Rough figures, taken from calculations and perturbed at random

At the approximate DFT-HSE06 level, a pair made of a missing O atom and a N-on-O substitution in HfO2 (hafnium oxide) (space group Pca21, orthorhombic) (remark: a level of N_O–v_O may be missing) shows a transition level (3+/+) above Ev of 2.21 eV.